Surrogate-model predictions

Task: estimate the estimated hybrid DFT (HSE06) result for the Al_{Ti}–Si_{Ti} center in anatase (TiO2) (remark: shallow levels aren't counted).
Answer: transition level above valence band (+1/0) 0.85 eV